# A fitted model's guesses for materials that may not exist (not simulated directly)

ML-r²SCAN on a learned potential's paths run on YTi2Zn6Pd18 (C2/m), Ti migration by the vacancy mechanism, path: the easiest finished: activation barrier for hopping = 2.05 eV
ML-r²SCAN on a learned potential's paths run on CaCu2Zn4 (I4/mmm), Ca migration by the interstitial mechanism, path: the easiest finished: activation barrier for hopping = 0.50 eV